Output of a DFT surrogate for known or invented materials (not calculations).

Crystal, Space group, Functional, Mass per unit volume [g/cm³]
In₁₂Mg, R3̄, ML-r2SCAN meta-GGA, 6.9
CuCa₂Si₂, P4/mbm, ML-r2SCAN meta-GGA, 3.2